Surrogate-model predictions

* cubic indium monotelluride (111)/orthorhombic vanadium monoboride (001): surrogate r2SCAN+rVV10 work of separation 1.77 J/m²
* cubic triiron aluminide (100)/tetragonal zinc indium selenide (100): surrogate r2SCAN+rVV10 (remark: this method failed a lab check: work of separation) work of separation 1.74 J/m²
* cubic silver(111)/orthorhombic scandium aluminate (100): surrogate r2SCAN+rVV10 (remark: this method failed a lab check: work of separation) work of separation 0.94 J/m²
* Fm-3m CaS(100) on Fd-3m C(111): surrogate r2SCAN+rVV10 work of separation 0.88 J/m²
* cubic cesium bromide (100)/tetragonal Mg<sub>2</sub>NF(001): surrogate r2SCAN+rVV10 work of separation 0.32 J/m²
* cubic vanadium(100)/tetragonal Ta<sub>3</sub>B<sub>2</sub>(110): surrogate r2SCAN+rVV10 work of separation 5.32 J/m²
* cubic ruthenium disulfide (100)/orthorhombic Bi<sub>2</sub>GeO<sub>5</sub>(100): surrogate r2SCAN+rVV10 work of separation 1.43 J/m²
* cubic platinum(111)/cubic sodium(110): surrogate r2SCAN+rVV10 work of separation 2.13 J/m²
* cubic MgAu(100)/tetragonal Hf<sub>3</sub>Ge<sub>2</sub>(100): surrogate r2SCAN+rVV10 work of separation 3.09 J/m²
* orthorhombic chromium monoboride (111)/tetragonal Ta<sub>2</sub>Ni(101): surrogate r2SCAN+rVV10 work of separation 5.23 J/m²
* Fm-3m Pd(110) on Pnma LaYO3(001): surrogate r2SCAN+rVV10 (remark: this method failed a lab check: work of separation) work of separation 1.69 J/m²
* Fm-3m K2SnCl6(111) on P42/nmc HfO2(101): surrogate r2SCAN+rVV10 work of separation 0.49 J/m²